Surrogate-model predictions

{"compound": "Ru (0001)/Li3Sb (111) junction", "method": "ML-predicted r2SCAN+rVV10", "remark": "this method failed a lab check: work of separation", "work of separation W_sep [J/m^2]": 1.84}
{"compound": "MoB2 (10-11)/Nb2GaC (10-10) junction", "method": "ML-predicted r2SCAN+rVV10", "work of separation W_sep [J/m^2]": 3.12}
{"compound": "Al3Sc (111)/fluorite-type CdF2 (111)", "method": "ML-predicted r2SCAN+rVV10", "remark": "this method failed a lab check: a work of adhesion's change between two substrates", "work of separation W_sep [J/m^2]": 1.34}
{"compound": "V2C (110)/Cu3Al (100) junction", "method": "ML-predicted r2SCAN+rVV10", "work of separation W_sep [J/m^2]": 3.63}
{"compound": "VRh3 (110)/GdGaO3 (100) junction", "method": "ML-predicted r2SCAN+rVV10", "remark": "this method failed a lab check: work of separation", "work of separation W_sep [J/m^2]": 2.9}
{"compound": "Pmn21 Cu2CdGeS4(010) on P-3m1 MgI2(01-11)", "method": "ML-predicted r2SCAN+rVV10", "work of separation W_sep [J/m^2]": 0.3}
{"compound": "LiGa (100)/AgCl (100) junction", "method": "ML-predicted r2SCAN+rVV10", "remark": "this method failed a lab check: work of separation", "work of separation W_sep [J/m^2]": 1.23}
{"compound": "CaTi2O4 (021)/HoHg (110) junction", "method": "ML-predicted r2SCAN+rVV10", "work of separation W_sep [J/m^2]": 2.78}
{"compound": "CoCr2O4 (111)/NaBiO3 (0001) junction", "method": "ML-predicted r2SCAN+rVV10", "work of separation W_sep [J/m^2]": 0.36}
{"compound": "Cu(001) on NaTaO3(001) (orthorhombic perovskite structure)", "method": "ML-predicted r2SCAN+rVV10", "remark": "this method failed a lab check: a work of adhesion's change between two substrates", "work of separation W_sep [J/m^2]": 0.89}
{"compound": "FeF2 (101)/BaSb2O6 (11-20) junction", "method": "ML-predicted r2SCAN+rVV10", "work of separation W_sep [J/m^2]": 0.99}
{"compound": "CuAl2 (211)/LaMg (111) junction", "method": "ML-predicted r2SCAN+rVV10", "work of separation W_sep [J/m^2]": 2.25}
{"compound": "NiGe (101)/Sb (0001) junction", "method": "ML-predicted r2SCAN+rVV10", "work of separation W_sep [J/m^2]": 1.28}
{"compound": "Cs (100)/LaRu2 (100) junction", "method": "ML-predicted r2SCAN+rVV10", "work of separation W_sep [J/m^2]": 0.9}
{"compound": "Fe3Al (110)/MgRh2O4 (110) junction", "method": "ML-predicted r2SCAN+rVV10", "remark": "this method failed a lab check: work of separation", "work of separation W_sep [J/m^2]": 3.57}
{"compound": "Cmcm Nb2B3(010) on P42/mnm IrO2(110)", "method": "ML-predicted r2SCAN+rVV10", "work of separation W_sep [J/m^2]": 4.86}
{"compound": "Fd-3m TiW(110) [bcc (110)] on Pnma YF3(010)", "method": "ML-predicted r2SCAN+rVV10", "remark": "this method failed a lab check: work of separation", "work of separation W_sep [J/m^2]": 0.97}
{"compound": "MoGe2 (001)/hexagonal Co (10-10) junction", "method": "ML-predicted r2SCAN+rVV10", "work of separation W_sep [J/m^2]": 3.48}
{"compound": "NbGa3 (001)/RbLaO2 (10-14) junction", "method": "ML-predicted r2SCAN+rVV10", "remark": "this method failed a lab check: work of separation", "work of separation W_sep [J/m^2]": 0.92}
{"compound": "P4/nmm HfSiS(001) on P-3m1 La2O2Se(01-11)", "method": "ML-predicted r2SCAN+rVV10", "remark": "this method failed a lab check: work of separation", "work of separation W_sep [J/m^2]": 0.45}
{"compound": "Cmcm SrSn(010) on Fm-3m Ag(100)", "method": "ML-predicted r2SCAN+rVV10", "work of separation W_sep [J/m^2]": 1.16}
{"compound": "Zr (0001)/matlockite-type BiOCl (001)", "method": "ML-predicted r2SCAN+rVV10", "remark": "this method failed a lab check: a work of adhesion's change between two substrates", "work of separation W_sep [J/m^2]": 2.05}
{"compound": "Sr (0001)/Hf3Al3C5 (0001) junction", "method": "ML-predicted r2SCAN+rVV10", "work of separation W_sep [J/m^2]": 1.58}
{"compound": "Ba3GeO (010)/Cd2GeAs4 (001) junction", "method": "ML-predicted r2SCAN+rVV10", "work of separation W_sep [J/m^2]": 1.03}
{"compound": "C2/c Cu6Sn5(001) on Pnma BaI2(100)", "method": "ML-predicted r2SCAN+rVV10", "remark": "this method failed a lab check: work of separation", "work of separation W_sep [J/m^2]": 0.43}
{"compound": "HoTl (110)/Ba3SnO (100) junction", "method": "ML-predicted r2SCAN+rVV10", "work of separation W_sep [J/m^2]": 1.42}
{"compound": "P6/mmm AlB2(0001) on I4/m Ti4O5(100)", "method": "ML-predicted r2SCAN+rVV10", "work of separation W_sep [J/m^2]": 3.34}
{"compound": "Tl (0001)/CuAl2-type Mo2B (101)", "method": "ML-predicted r2SCAN+rVV10", "remark": "this method has passed no lab check, and failed one on pairs that react", "work of separation W_sep [J/m^2]": 1.99}
{"compound": "AlB2 (0001)/Ti3Ge (101) junction", "method": "ML-predicted r2SCAN+rVV10", "work of separation W_sep [J/m^2]": 4.71}
{"compound": "HfN (100)/Bi2O2Te (103) junction", "method": "ML-predicted r2SCAN+rVV10", "remark": "this method failed a lab check: work of separation", "work of separation W_sep [J/m^2]": 1.98}
{"compound": "t-ZrO2 (001)/MgSiAs2 (001) junction", "method": "ML-predicted r2SCAN+rVV10", "work of separation W_sep [J/m^2]": 1.23}
{"compound": "Pd13Te3 (111)/PtIn2 (111) junction", "method": "ML-predicted r2SCAN+rVV10", "work of separation W_sep [J/m^2]": 2.94}